Machine-learning estimates, not calculations

tetragonal Ta3B2(110) on β-Mg2Si(110) was studied in surrogate r2SCAN+rVV10 (remark: this method failed a lab check: work of separation), where its work of separation equals 3.08 J/m². Sn(100)/SiO2(101) (α-cristobalite structure) was studied in surrogate r2SCAN+rVV10 (remark: this method failed a lab check: a work of adhesion's change between two substrates), where its work of separation equals 0.26 J/m². Mg(0001) on RuB2(210) (ruthenium diboride structure) was studied in surrogate r2SCAN+rVV10 (remark: this method has passed no lab check, and failed one on pairs that react), where its work of separation equals 2.52 J/m². Within surrogate r2SCAN+rVV10, Fm-3m Co(100) on Pca21 HfO2(100) (remark: this method failed a lab check: work of separation) is found to have a work of separation of 1.73 J/m². orthorhombic BaI2(001) on tetragonal GeO2(101) was studied in surrogate r2SCAN+rVV10, where its work of separation equals 0.54 J/m². face-centered cubic Pt(100) on C54 RuAl2(111) was studied in surrogate r2SCAN+rVV10 (remark: this method failed a lab check: work of separation), where its work of separation equals 4.65 J/m². Im-3m Cr(110) on P4/mbm KAlF4(001) was studied in surrogate r2SCAN+rVV10 (remark: this method failed a lab check: work of separation), where its work of separation equals 0.11 J/m². Within surrogate r2SCAN+rVV10, orthorhombic YGe3(001) on cubic LaSn3(110) is found to have a work of separation of 1.33 J/m².